Sc2Rh2Ba in C2/c
functional: ML-r²SCAN
interband part of Im ε(ω) at a photon energy of 3 eV: 14.1

La₁₈Hf₆ZnCo₉Te₅ in C2
functional: ML-r²SCAN
interband part of Im ε(ω) at a photon energy of 3 eV: 15.1